Learned estimates of DFT results for known or invented materials (not first-principles results):

Calculations on hexagonal AlBiO6Sc2 [P-6m2] with ML-r2SCAN+U yield an E_form of -3.03 eV per atom. With ML-r2SCAN+rVV10, we obtain for trigonal AsCl2Gd2 [P-3m1] an E_form of -2.19 eV per atom. Calculations on triclinic As7Hf4NOS7 [P1] with ML-r2SCAN+rVV10 yield an E_form of -1.14 eV per atom. With ML-r2SCAN, we obtain for LiHfGe [P4/nmm] an E_form of -0.55 eV per atom.